Formula; Space group; Case; Functional; Remark; Result
zirconium silicon telluride/1L tungsten disulfide junction; -; -; ML-r²SCAN+rVV10 with HSE06 band edges; this method failed a lab check; electron injection barrier 1.14 eV
bilayer CrGaTe₃; -; -; ML-r²SCAN+rVV10; this method failed a lab check; W_sep 0.273 J/m2
Co2NiSnGe; P-6m2; -; ML-r²SCAN+rVV10; -; estimated electronic band gap 0.00 eV
ordered SrCd₀.₅Zn₁.₅ (11-1); Cm; -; ML-r²SCAN; -; work function Φ 2.57 eV
La10Al6Pt6S21O15; Cmm2; -; ML-r²SCAN; -; bulk modulus 103 GPa
Sr3NiGeO6; R-3c; at 300 K; ML-r²SCAN; -; κ_lat without phonon-isotope scattering 4.6 W m⁻¹ K⁻¹
SmNaO₂; P6₃/mmc; V_O⁰, O-rich regime; ML-r²SCAN; -; formation energy 6.80 eV
Ga2GeO5; Cmc21; -; ML-r²SCAN; -; estimated electronic band gap 3.23 eV
Ga₃Y₂As₃S₃; Pmm2; -; ML-r²SCAN; -; ion-clamped dielectric constant 8.8
SbN (antimony nitride); C2/m; -; ML-r²SCAN+rVV10; -; electron effective mass 0.32 m_0
In₂ZnTe₂S₂; P1; T = 300 K; ML-r²SCAN+rVV10; -; κ_lat without phonon-isotope scattering 5.0 W m⁻¹ K⁻¹
Hf₀.₆₅Sr₀.₃₅OxNy glass (N/(N+O) = 0.2); -; -; ML-r²SCAN with HSE06's shift; "a learned potential made the glass; this method failed a lab check"; estimated optical band gap Eg from the Tauc plot 3.93 eV
bismuth(0001)/vanadium nitride (001) stack; -; -; ML-r²SCAN+rVV10; this method failed a lab check; ideal work of separation 0.62 J/m2
Ir (iridium); Fm-3m; Cu at infinite dilution; ML-r²SCAN; -; solution energy relative to the elemental solute 0.48 eV
yttrium dodecaboride/β-Ga₂O₃(-201) Schottky contact; -; -; ML-r²SCAN with HSE06 band edges; this method failed a lab check; electron injection barrier -0.21 eV
Pd₆MoCo₅CrNb; R-3m; -; ML-r²SCAN; -; formation energy from the elements -0.03 eV atom⁻¹
AlCd₂KTe₄; I-42m; -; ML-r²SCAN+rVV10; -; static εr 10.5
Zr2InZn; Fm-3m; neutral In vacancy, In-rich; ML-r²SCAN+rVV10; -; formation energy 2.39 eV
LiPuO₆P; P-1; -; ML-r²SCAN+U and HSE06; -; ion-clamped dielectric constant 3.09
BaAl₂O₄ (barium aluminate); P2₁/c; (011) surface plane, from the bulk band edges; ML-HSE; -; valence band maximum below the vacuum level 6.92 eV
Co₃Nb; Pm-3m; V_Co⁰, Co-rich regime; ML-r²SCAN; -; formation energy 1.77 eV
CoCuB₂O₆; P2₁/c; -; ML-r²SCAN+U; -; estimated electronic band gap 0.65 eV
GaPTeS₃ (100); P1; from the bulk band edges; ML-HSE; -; valence band maximum below the vacuum level 6.44 eV
palladium deposited on amorphous hafnium oxide, with 4.5 O/nm² at the interface; -; -; ML-r²SCAN; a learned potential made the glass; unrelaxed work of separation 1.99 J/m2